# A fitted model's guesses for real and hypothetical materials (not first-principles results)

amorphous yttrium-selenium-sulfur (12 at.% Y, 36 at.% Se and 52 at.% S) by ML-r2SCAN+rVV10 (remark: a learned potential made the glass) → ρ 3.39 g cm⁻³
amorphous Pb48Bi35La17 oxide by ML-r2SCAN+rVV10 (remark: a learned potential made the glass) → ρ 7.83 g cm⁻³
amorphous In-Al-Sn-Hf-O (cation ratio In:Al:Sn:Hf = 42:24:23:11) by ML-r2SCAN+rVV10 (remark: a learned potential made the glass) → ρ 6.43 g cm⁻³
amorphous Al68Fe20Si12 oxide by ML-r2SCAN+rVV10 (remark: a learned potential made the glass) → ρ 3.41 g cm⁻³
amorphous Si53La28Mg19 oxide by ML-r2SCAN+rVV10 (remark: a learned potential made the glass) → ρ 3.90 g cm⁻³
amorphous 97SiO<sub>2</sub>–3TiO<sub>2</sub> (mol%) by ML-r2SCAN+rVV10 (remark: a learned potential made the glass) → ρ 2.23 g cm⁻³
amorphous magnesium-indium-selenium (14 at.% Mg, 13 at.% In and 73 at.% Se) by ML-r2SCAN+rVV10 (remark: a learned potential made the glass) → ρ 4.61 g cm⁻³
amorphous Te-Bi-Pb-Ti-O (cation ratio Te:Bi:Pb:Ti = 47:29:14:10) by ML-r2SCAN+rVV10 (remark: a learned potential made the glass) → ρ 6.72 g cm⁻³